# A fitted model's guesses for possibly hypothetical materials (not first-principles results)

When Nb5AuB2 in I4/mcm is calculated with ML-r2SCAN, the resistivity–mean free path product along the worst axis is 21.8 ×10⁻¹⁶ Ω m².
When P63/mmc Dy(10-11) on F-43m ScPdSb(110) is calculated with ML-r2SCAN+rVV10, the potential step due to the interface dipole is -0.73 eV.
We ran ML-r2SCAN+rVV10 on the tetragonal Sn (100)/cubic NbO (100) interface and found that its contact potential is 0.79 eV.
We ran ML-r2SCAN on orthorhombic Mg-Al-Sn compound MgAl<sub>2</sub>Sn in #62 and found that its resistivity–mean free path product along the worst axis is 19.3 ×10⁻¹⁶ Ω m².